SbAsS3 [Pnma, orthorhombic], substitutional Sn on the Sb site / an ML model of the study of a defect (r2SCAN+rVV10, against HSE06's band edges) (remark: further charges may be stable) / defect formation energy at mid-gap under the most favorable growth conditions: 0.3 eV
Li2NaSb [Fm-3m, cubic], substitutional Sn on the Sb site, Δμ at the growth limit of lowest defect ΔHf / ML-r2SCAN+rVV10 with HSE06 band edges (remark: further charges may be stable) / formation energy (EF = Eg/2): 0.1 eV
Ba2Al2O5 [Fmmm], Ba on Al's site, in the growth that favours it most / ML-r2SCAN with HSE06 band edges (remark: further charges may be stable) / formation energy (EF = Eg/2): 2.4 eV
MgCa5S6 [C2/m, monoclinic], antisite Ca on the Mg sublattice, Δμ at the growth limit of lowest defect ΔHf / ML-r2SCAN with HSE06 band edges (remark: further charges may be stable) / formation energy (EF = Eg/2): -0.1 eV